## Cu7Ag7Ir2 (Fm-3m, No. 225)
ML-r2SCAN results
ρ(300 K): 9.6 μΩ cm